All results below come from a machine-learned surrogate that estimates what the named method would give; none is a calculation or measurement. Some random noise has been added.

This section concerns a missing germanium atom next to a bismuth atom occupying a germanium lattice site in zinc-blende Si0.5Ge0.5 (chemically ordered alloy), whose binding energy Eb (neutral defects, energy cost of separating the pair) in ML-HSE is 1.8 eV.
The entry for Hf on Si's site next to Ti on Si's site in diamond cubic Si (Fd-3m) records the ML-HSE binding energy (positive if they attract) (between neutral defects) as 1.99 eV.
For the binding energy (positive if they attract) (between neutral defects) of Ni on Ge's site next to interstitial Ta in zinc-blende SiGe (F-43m, an ordered alloy), ML-HSE yields 2.1 eV.
Our ML-HSE estimate of the binding energy of the complex (positive means attraction) for neutral pair from neutral constituents for Bi on Ge's site next to La on Ge's site in zinc-blende SiGe (F-43m, an ordered alloy) is 1.7 eV.
For the complex binding energy (energy cost of separating the pair) for neutral pair from neutral constituents of the complex formed by a substitutional cobalt atom and a substitutional phosphorus atom in diamond cubic Si (Fd-3m), ML-HSE yields about 2.0 eV.
Result for a vacancy decorated with one Sn and three N on adjacent substitutional sites in diamond-cubic Ge (Fd-3m) (remark: all defects neutral), ML-HSE level, cumulative binding energy: 5.7 eV.
In the ML-HSE description of interstitial Li next to interstitial Mn in zinc-blende SiGe (F-43m, an ordered alloy), the pair binding energy (positive if bound) for neutral pair from neutral constituents is 0.8 eV.
The binding energy (positive if they attract) (between neutral defects) for a Ba–Ca defect pair (Ba_Si–Ca_Si) in Si-I, according to ML-HSE, is 2.48 eV.
Property: Eb (positive if bound) for neutral pair from neutral constituents; system: the C-Co pair (C_Ge–Co_Ge) in zincblende SiGe (ordered arrangement of the alloy atoms); ML-HSE value: 0.2 eV.
Entry for the defect in α-germanium made by adding one B atom in an interstitial position to a dopant-vacancy complex of composition C3V (remark: all defects neutral): ML-HSE interstitial trapping energy = 4.0 eV.
This section concerns a Zr–Br defect pair (Zr(Si)–Br(Ge)) in zinc-blende Si0.5Ge0.5 (F-43m, cubic, ordered alloy), whose E_bind for neutral pair from neutral constituents (> 0 is attractive) in ML-HSE is 2.5 eV.
For the incremental interstitial binding energy of the defect in diamond-cubic Ge (Fd-3m, cubic) made by adding one Hf atom in an interstitial position to a vacancy whose nearest neighbours include three Si (remark: all defects neutral), ML-HSE yields about 3.8 eV.
We consider a vacant site bordered by three Se in substitutional positions in diamond cubic Si (Fd-3m) after capturing interstitial Ti, for which the ML-HSE trap binding energy (last interstitial only, all species neutral, positive if trapped) is 1.4 eV.
